Compound & Space group & Functional & Result \\
\hline
Mg5Au4Sn & P63/mmc & ML-r²SCAN & plasma energy ħω_p 5.95 eV \\
Ba3FeAsO7 & I4mm & ML-r²SCAN & E$_{form}$ -2.37 eV/atom \\
La$_8$Y$_4$In$_3$N$_{15}$ & P4/mnc & ML-r²SCAN & predicted bandgap 0.67 eV \\
Zr$_5$Rh$_2$Al$_4$ & Pbam & ML-r²SCAN & E$_{form}$ -0.68 eV/atom \\